compound	space group	system	method	remark	result
Ge12Sb32Te9Se47 glass	-	-	ML-r²SCAN+rVV10	a learned potential made the glass	density 5.15 g/cm³
largely disordered Ca3Mo/HfO2 stack	-	-	ML-r2SCAN	a learned potential made the glass; this method failed a lab check	effective work function 3.31 eV
LiV2F6	P42/mnm	-	ML-r²SCAN+U	-	shear modulus 37.6 GPa
Cs6Li4Al2Ga3Sb5Cl30	Fm-3m	(111) surface	ML-r²SCAN+rVV10	-	ionization energy 5.47 eV
CrNiSb2	P-3m1	-	ML-r2SCAN	-	formation energy -0.18 eV/atom
EuIn2As2Se3S4	Fddd	-	ML-r2SCAN	-	predicted band gap 0.05 eV
TmNiZn	Pnma	-	ML-r2SCAN	-	phonon-limited resistivity at 300 K 24.8 μΩ cm
Nb4V3AsO20	I41md	-	ML-r2SCAN	-	static dielectric constant 59.4
monolayer SnO on W(100)	-	-	ML-r²SCAN+rVV10	-	unrelaxed work of separation 2.70 J/m²
Y2Te2S	C2/m	-	ML-r²SCAN+rVV10	-	hole mass 0.52 m_e
BaLuHO2	P212121	-	ML-r2SCAN	-	bulk modulus 89 GPa
NiSi3P4	I-42m	-	ML-r2SCAN	-	predicted band gap 0.35 eV
Ta3Rh	C2/c	-	ML-r2SCAN	-	shear modulus 100 GPa
Ti3Pt5 on SiGe(110)	-	-	ML-r²SCAN with HSE06 band edges	this method failed a lab check	electron barrier 0.73 eV
Sr3CdTe4O16	P2	-	ML-r2SCAN	-	shear modulus 35.4 GPa
BiPO4(010)	Pbcn	-	ML-r²SCAN+rVV10	-	ionization energy 7.74 eV
Si0.57Al0.28La0.15O1.629N0.104 glass	-	-	ML-r²SCAN with HSE06's shift	a learned potential made the glass; this method failed a lab check	predicted Tauc gap 6.14 eV
Ba2ZnAl2As4	C2/m	aluminum vacancy	ML-HSE06	further charges may be stable	transition level above valence band (0/-1) 0.02 eV
Hg2ZnS3	P3m1	-	ML-r2SCAN	-	electronic permittivity 8.5
Ta5Br(201)	Cmmm	-	ML-r2SCAN	-	work function 3.99 eV
β-In0.75Ga1.25O3/β-AlIn0.25Ga0.75O3 on β-Ga2O3(001)	-	-	an ML model of a dielectric-dependent hybrid+SOC	this method failed a lab check	electron barrier from the first layer into the second 1.05 eV
interface between Pt3Sn(111) and YOF(0001)	-	-	ML-r²SCAN+rVV10	this method failed a lab check	work of separation 0.47 J/m²
CdGeAs2(110) (I-42d)/CdS(100) (F-43m) junction	-	-	ML-r²SCAN+rVV10 with HSE06 band edges	-	valence offset (film less substrate) 1.38 eV
Sc7ThC8	Fm-3m	-	ML-r2SCAN	-	predicted band gap 0.00 eV